Estimated by a model fitted to DFT

* Nb5Se4(100) with a TaGe2(10-10) overlayer: ML-estimated r2SCAN+rVV10 ideal work of separation (W_sep) 1.34 J/m2
* TaSi2(0001) with a LaZn5(0001) overlayer: ML-estimated r2SCAN+rVV10 ideal work of separation (W_sep) 3.1 J/m2
* Sr3SnO(100) with a cubic La(100) overlayer: ML-estimated r2SCAN+rVV10 ideal work of separation (W_sep) 1.69 J/m2
* TeO3(10-11) with a V2C(010) overlayer: ML-estimated r2SCAN+rVV10 (remark: this method failed a lab check: work of separation) ideal work of separation (W_sep) 5.77 J/m2
* LiPd(10-11) with a PtSi(100) overlayer: ML-estimated r2SCAN+rVV10 ideal work of separation (W_sep) 2.85 J/m2
* Ta(110) with a LaPb3(111) overlayer: ML-estimated r2SCAN+rVV10 ideal work of separation (W_sep) 2.59 J/m2
* Nb6C5(11-1) with an YZn(100) overlayer: ML-estimated r2SCAN+rVV10 ideal work of separation (W_sep) 3.37 J/m2
* CdZnTe2(100) [zincblende (110)] with a RbCl(100) overlayer: ML-estimated r2SCAN+rVV10 ideal work of separation (W_sep) 0.2 J/m2
* Ti2N(110) with a PrMg(110) overlayer: ML-estimated r2SCAN+rVV10 ideal work of separation (W_sep) 2.29 J/m2
* Cu2ZnSnS4(001) with a VNi3(001) overlayer: ML-estimated r2SCAN+rVV10 (remark: this method failed a lab check: work of separation) ideal work of separation (W_sep) 2.86 J/m2
* Pt(111) on Zr-terminated Zr2SnC(0001): ML-estimated r2SCAN+rVV10 (remark: this method has passed no lab check, and failed one on pairs that react) separation work 5.93 J/m2
* LaSeF(10-10) with a Cr2AlC(10-10) overlayer: ML-estimated r2SCAN+rVV10 (remark: this method failed a lab check: work of separation) ideal work of separation (W_sep) 0.45 J/m2